Rough figures, taken from calculations and perturbed at random.

For migration of the phosphorus interstitial in rutile stannic oxide (charge state +5) (remark: r2SCAN's barrier changed by +0.60 eV from the smaller supercell to the larger, so it may not be converged in the cell's size), the upper bound on the 3D migration barrier expected from approximate DFT-r2SCAN is 3.20 eV.
Applied to migration of the nickel interstitial in β-gallium(III) oxide (charge state +1, unpaired electrons: 1), approximate DFT-r2SCAN gives the upper bound on the 3D migration barrier as about 1.56 eV.
The approximate DFT-r2SCAN prediction for the upper bound on the 3D migration barrier of the gallium–vacancy pair moving on the silicon sublattice in 4H-silicon carbide (charge state -2, unpaired electrons: 3) (remark: The lowest form has the vacancy as far from the guest as the definition allows, so they may repel, and be kept together only by the definition; At the lowest form or the saddle a carrier is only weakly bound, and spreads over much of the supercell; If the spin changes on the way, to 1 unpaired electrons, the barrier in r2SCAN could be as low as 3.64 eV; If the spin changes on the way, to 1 unpaired electrons, the barrier in HSE06 could be as low as 3.52 eV) is about 4.7 eV.
The approximate DFT-r2SCAN prediction for the upper bound on the 3D migration barrier of the zinc–vacancy pair moving on the gallium sublattice in wurtzite gallium(III) nitride (charge state -4) (remark: The guest and the vacancy have formal charges of one sign, so they may repel, and be kept together only by the definition) is 2.14 eV.
System: migration of the nickel interstitial in θ-aluminum oxide (charge state 0); functional: approximate DFT-r2SCAN; Em in the (2 0 -1) plane (upper bound): 2.40 eV.
